Machine-learning estimates, not calculations

A nearest-neighbor pair of Ta replacing an Al atom and a Ge atom occupying an Al site in alpha-Al2O3 (space group R-3c) was studied in ML-HSE06, where its binding energy (positive if they attract) (Fermi level at the valence band's top) equals -0.82 eV.